## RbCoO<sub>2</sub> (P6<sub>3</sub>/mmc)
ML-r2SCAN+U results
electron effective mass m*: 1.24 m0

## Ag<sub>3</sub>VTeS<sub>3</sub> (R3m)
ML-r2SCAN+rVV10 results
electron effective mass m*: 5.3 m0

## Ca<sub>3</sub>La<sub>5</sub>N<sub>2</sub>O<sub>12</sub>F<sub>7</sub> (P-1)
ML-r²SCAN results
electron effective mass m*: 13.2 m0

## Rb<sub>3</sub>MgCl<sub>5</sub> (I4/mcm)
ML-r2SCAN+U+rVV10 results
electron effective mass m*: 0.42 m0

## Er(SeO<sub>3</sub>)Cl (Pnma)
ML-r²SCAN results
electron effective mass m*: 3.7 m0

## BiScS<sub>3</sub> (Fddd)
ML-r2SCAN+rVV10 results
electron effective mass m*: 0.57 m0

## C<sub>15</sub>H<sub>12</sub>AuNO<sub>2</sub> (P-1)
ML-r2SCAN+rVV10 results
electron effective mass m*: 4.7 m0

## PbPdF<sub>5</sub> (C2/c)
ML-r²SCAN results
electron effective mass m*: 1.61 m0